Estimates for ideal, clean interfaces

Task: estimate the estimated r²SCAN+rVV10 result for P-421c Pd4Se(100) on Fm-3m K2O(111) (remark: this method failed a lab check: work of separation).
Answer: work of separation per unit area 1.13 J m⁻²

Task: estimate the estimated r²SCAN+rVV10 result for orthorhombic YSi(010) on top of orthorhombic Sr2Ta2O7(010) (remark: this method failed a lab check: work of separation).
Answer: work of separation per unit area 1.51 J m⁻²